| Compound | Theory | Interfacial dipole [eV] |
|---|---|---|
| YPO4(100)/YOF(0001) interface | ML-r2SCAN+rVV10 | 0.7 |
| F-43m ThNiSn(110) on P4bm Ba2TiSi2O8(100) | ML-r2SCAN+rVV10 | 0.7 |
| P63/mmc Zr2N2S(0001) on P42/mnm NiF2(100) | ML-r2SCAN+rVV10 | -1.0 |
| CaSO4(100)/Si(110) interface | ML-r2SCAN+rVV10 | -1.0 |
| Fm-3m BaO(100) on Pm-3m SrZrO3(100) | ML-r2SCAN+rVV10 | -1.9 |
| Mo3Te4(10-11)/Rb2TeCl6(100) interface | ML-r2SCAN+rVV10 | 1.0 |
| Sr2Si(100)/SnTe(100) interface | ML-r2SCAN+rVV10 | -1.9 |
| Y2BiO2(101)/trigonal Si3N4(10-10) interface | ML-r2SCAN+rVV10 | -2.0 |
| monoclinic Al2O3(100)/CaCl2(100) interface | ML-r2SCAN+rVV10 | -0.6 |
| Pnma Rb2ZnCl4(001) on P31c Si3N4(10-10) | ML-r2SCAN+rVV10 | -1.5 |
| SrGa4O7(001)/Sb2Se3(100) interface | ML-r2SCAN+rVV10 | 0.1 |
| CoAsS(100)/LiCl(100) interface | ML-r2SCAN+rVV10 | 0.3 |